Machine-learning estimates, not calculations

1. Cu2O (space group Pn-3m), interstitial H next to interstitial vanadium (V, which isn't a vacancy): ML-predicted HSE06 binding energy of the complex (energy released on pairing) for neutral pair from neutral constituents 1.44 eV
2. α-Al$_2$O$_3$ (space group R-3c), Ag$_{\mathrm{Al}}$–B$_{\mathrm{Al}}$ center: surrogate HSE06 binding energy of the complex (energy released on pairing) for Ag$_{\mathrm{Al}}$ (q = 0) + B$_{\mathrm{Al}}$ (q = 0) → (Ag$_{\mathrm{Al}}$–B$_{\mathrm{Al}}$) (q = 0) 1.01 eV
3. Ga$_2$O$_3$ (space group C2/m), C diffusing interstitially, β-phase, q = +2: ML-estimated HSE06 migration barrier 1.33 eV
4. O$_3$Y$_2$ (space group Ia-3), Cl diffusing interstitially, bixbyite, q = +1: ML-r2SCAN migration barrier 1.64 eV
5. CdTe (space group F-43m), Cu diffusing interstitially, zinc-blende, q = +2: ML-predicted HSE06 migration barrier 0.44 eV
6. AlAs (space group F-43m), diffusion of the C$_{\mathrm{As}}$-V$_{\mathrm{As}}$ complex, zinc-blende, q = -2: ML-predicted r2SCAN migration barrier 2.55 eV
7. baddeleyite-type HfO$_2$, Te$_{\mathrm{O}}$–V$_{\mathrm{O}}$ center: ML-estimated HSE06 (remark: shallow levels aren't counted) (-/2-) CTL above the VBM 5.26 eV
8. cubic InP (space group F-43m), Mn$_{\mathrm{In}}$–S$_{\mathrm{P}}$ center: ML-HSE06 binding energy of the complex (energy released on pairing) for Mn$_{\mathrm{In}}$ (q = -1) + S$_{\mathrm{P}}$ (q = +1) → (Mn$_{\mathrm{In}}$–S$_{\mathrm{P}}$) (q = 0) 0.61 eV
9. CuAu-I ordered As$_2$GaIn (space group P-4m2), B$_{\mathrm{Ga}}$–Zn$_{\mathrm{Ga}}$ center, an ordered alloy: surrogate HSE06 binding energy of the complex (energy released on pairing) for neutral pair from neutral constituents 0 eV
10. 2H-S$_2$W (space group P6$_3$/mmc), La$_{\mathrm{W}}$–Na$_{\mathrm{W}}$ center: ML-estimated HSE06 (remark: shallow levels aren't counted) (-/2-) CTL above the VBM 0.82 eV
11. h-BN (space group P6$_3$/mmc), Be$_{\mathrm{B}}$–K$_{\mathrm{B}}$ center: ML-HSE06 (remark: shallow levels aren't counted) (2-/3-) CTL above the VBM 4.17 eV
12. hexagonal La2O3 (space group P-3m1), C on O's site next to Zn on La's site: estimated HSE06 (remark: shallow levels aren't counted) (+/-) CTL above the VBM 3.43 eV
13. wurtzite AlN (space group P63mc), Nb on Al's site next to Sn on Al's site: estimated HSE06 binding energy of the complex (energy released on pairing) for Nb$_{\mathrm{Al}}$ (q = +1) + Sn$_{\mathrm{Al}}$ (q = +1) → (Nb$_{\mathrm{Al}}$–Sn$_{\mathrm{Al}}$) (q = +2) -0.41 eV
14. low quartz (O$_2$Si), C$_{\mathrm{O}}$–Sr$_{\mathrm{Si}}$ center: ML-predicted HSE06 binding energy of the complex (energy released on pairing) for C$_{\mathrm{O}}$ (q = 0) + Sr$_{\mathrm{Si}}$ (q = 0) → (C$_{\mathrm{O}}$–Sr$_{\mathrm{Si}}$) (q = 0) 4.94 eV
15. SiGe (space group F-43m), Ni migration by the interstitial mechanism, ordered zinc-blende, charge +2: ML-r2SCAN migration barrier 0.65 eV
16. InGaZnO4 (space group P2/m), Al on Zn's site next to K on Zn's site, an ordered alloy: ML-HSE06 (remark: shallow levels aren't counted) (+/0) CTL above the VBM 0.44 eV
17. SiC (space group P63mc), Cd migration by the vacancy mechanism, 4H, on C's site, paired with a vacancy of C, charge +2: ML-HSE06 migration barrier 4.7 eV
18. rock salt MgO, As$_{\mathrm{O}}$–Be$_{\mathrm{Mg}}$ center: surrogate HSE06 (remark: shallow levels aren't counted) (3+/+) CTL above the VBM 1.54 eV
19. diamond cubic Si (space group Fd-3m), Al$_{\mathrm{Si}}$–F$_{\mathrm{Si}}$ center: ML-estimated HSE06 binding energy of the complex (energy released on pairing) for Al$_{\mathrm{Si}}$ (q = -1) + F$_{\mathrm{Si}}$ (q = +3) → (Al$_{\mathrm{Si}}$–F$_{\mathrm{Si}}$) (q = +2) 2.37 eV
20. baddeleyite (O$_2$Zr), As$_{\mathrm{Zr}}$–Li$_{\mathrm{i}}$ center: surrogate HSE06 binding energy of the complex (energy released on pairing) for neutral pair from neutral constituents 2.83 eV
21. FOY (space group R-3m), W diffusing interstitially, rhombohedral, q = +1: surrogate r2SCAN migration barrier 1.66 eV
22. ceria (CeO$_2$), I$_{\mathrm{O}}$–W$_{\mathrm{Ce}}$ center: ML-HSE06 (remark: shallow levels aren't counted) (2+/+) CTL above the VBM 2.73 eV
23. OZn (space group P6$_3$mc), Cr diffusing interstitially, wurtzite, q = +2: ML-r2SCAN migration barrier 0.8 eV
24. HfZrO4 (space group Pc), S migration by the interstitial mechanism, ordered ferroelectric, charge 0: ML-estimated r2SCAN migration barrier 0.87 eV